Machine-learning estimates

At the ML-hybrid DFT (HSE06) level, Ca5La4HgO14 (space group P21/m) shows an estimated band gap of 2.53 eV.
At the ML-GW (G0W0@r2SCAN) level, F6Na3Sm (space group P-1) (remark: 4f levels left out) shows an estimated band gap of 11.13 eV.
At the ML-GW (G0W0@r2SCAN) level, MnP4 (space group P-1) shows an estimated band gap of 0.81 eV.
At the ML-hybrid DFT (HSE06) level, Se5TeY6 (space group C2/m) shows an estimated band gap of 0.00 eV.